Estimates from a network trained on simulations for known or invented materials (not calculations)

[ML-r2SCAN+rVV10 with HSE06 band edges] hexagonal CdS(10-10)/cubic LaAlO3(110): valence offset (film less substrate) = 1.26 eV
[ML-r2SCAN+rVV10] amorphous La42Ta40Hf14Al4 oxide (remark: a learned potential made the glass): formation energy = -3.49 eV/atom
[ML-HSE] Si10As11Sb6Te41S32 glass (remark: a learned potential made the glass): predicted gap without tail states = 1.75 eV
[ML-r2SCAN+rVV10] (0001) NaRbCsSb surface [No. 164]: surface energy = 0.20 J/m²
[ML-HSE] Ca6Te3O2S [No. 12]: electronic permittivity = 5.16
[ML-r²SCAN] LaIrGe2 [Cmcm]: plasma frequency = 4.49 eV
[ML-r2SCAN+rVV10] rhombohedral Bi(0001) on C49 ZrSi2(010) (remark: this method failed a lab check): work of separation = 1.39 J/m²
[an ML model of a learned potential] amorphous Si80La20 oxynitride with 20% N: density = 3.34 g/cm³
[ML-r2SCAN+rVV10 with HSE06 band edges] orthorhombic Mo2C(010) contact to monoclinic Ga2O3(100) (remark: this method failed a lab check): electron barrier = 0.15 eV
[ML-r2SCAN+rVV10] RbCeMgTe3 [Cmcm]: shear modulus = 11.5 GPa
[an ML model of the study of adsorption in HSE06+D4 (starting from r2SCAN's structures)] (20-3) WBaRaO5 surface [No. 12]: adsorption energy of F by HSE06+D4 = 0.66 eV
[ML-HSE] PbZn4MnCa2O12 [No. 44]: predicted band gap = 0.86 eV